Estimates for ideal, clean interfaces

film of cubic ZrRu(110) on palmierite-type Ba3V2O8(01-12) by estimated r2SCAN+rVV10 (remark: this method failed a lab check: work of separation) -> work of separation W_sep 1.3 J/m^2
film of cubic ZrIr3(111) on trigonal GeO2(10-10) by estimated r2SCAN+rVV10 (remark: this method failed a lab check: work of separation) -> work of separation W_sep 3.45 J/m^2
film of cubic Laves phase YNi2(110) on cubic ScSb(100) by estimated r2SCAN+rVV10 -> work of separation W_sep 2.32 J/m^2
Fm-3m YH2(110) on Pm-3m TiRe(100) by estimated r2SCAN+rVV10 -> work of separation W_sep 3.03 J/m^2
Fm-3m Al(100) on Pa-3 CuS2(110) by estimated r2SCAN+rVV10 -> work of separation W_sep 2.57 J/m^2
P6222 TaGe2(10-10) on C2/m TaSb2(10-1) by estimated r2SCAN+rVV10 -> work of separation W_sep 1.59 J/m^2
film of tetragonal Ni2B(101) on monoclinic BiS2(110) by estimated r2SCAN+rVV10 (remark: this method failed a lab check: work of separation) -> work of separation W_sep 1.95 J/m^2
film of cubic NbN(100) on hcp Er(0001) by estimated r2SCAN+rVV10 -> work of separation W_sep 2.97 J/m^2